Estimates, from a fitted model

For each compound: ML-estimated bandgap [eV]; ML-estimated formation enthalpy [eV/atom]; ML-estimated incompressibility [GPa]; ML-estimated Debye temperature θ_D [K]; ML-estimated highest zone-center phonon frequency [cm⁻¹]
SrMo0.87W0.13O4 = 4.36 -2.69 69 347 909
As0.9P0.1 = 0.59 0.00 37.8 250 369
Ca5Tm8Zn4O21 = 4.87 -3.33 138 426 671
CrAsTe3 = 0.23 -0.22 33.8 191 257
GdBSe0.02O2.98 = 5.80 -3.38 152 485 1225
Na3TmP2AsB = 1.53 -0.67 35.3 264 882
CsSmI4 = 3.43 -1.70 10.8 101 140
SnP2 = 0.88 -0.13 52 308 392
La4Mg(SbS5)2 = 1.90 -1.72 55 265 377
Hg3AsSe4Cl (space group P6_3mc, hexagonal) = 2.15 -0.31 30.4 144 302
Pb0.92Ge0.08Se = 0.23 -0.48 51 169 52.8
Rb2ZnTe2 = 3.08 -1.01 17.8 142 179
Tl6WO12 = 2.24 -1.09 144 259 761
GaBi(SeO3)3 = 3.99 -1.19 38.8 274 866
Nd2ScRhO6 = 2.35 -3.15 175 454 689
Al0.45Cd0.55Sb0.82Te0.18 = 1.22 -0.25 51 209 319